crystal & space group & functional & bulk elastic modulus [GPa] \\
\hline
TaPt$_9$In$_2$ & P4/mmm & ML-r2SCAN & 234 \\